# Estimates from a network trained on simulations for known or invented materials

La3F2PtIn3 in P-62m / ML-r²SCAN / width of the photon-energy range with hyperbolic dispersion 0.00 eV
La2YS4 in Fmmm / ML-r²SCAN / width of the photon-energy range with hyperbolic dispersion 0.01 eV
Ca8Pt3Al2 in Cmmm / ML-r²SCAN / width of the photon-energy range with hyperbolic dispersion 0.00 eV
Ta4NbSr in C2/m / ML-r²SCAN / width of the photon-energy range with hyperbolic dispersion 0.00 eV
Pt8InAg2 in C2/m / ML-r²SCAN / width of the photon-energy range with hyperbolic dispersion 0.00 eV
Sc4TiRh5 in P4/mmm / ML-r²SCAN / width of the photon-energy range with hyperbolic dispersion 0.00 eV
GaAl6Sb in Cmmm / ML-r²SCAN / width of the photon-energy range with hyperbolic dispersion 0.00 eV
Ca3LaIr8 in P3m1 / ML-r²SCAN / width of the photon-energy range with hyperbolic dispersion 0.00 eV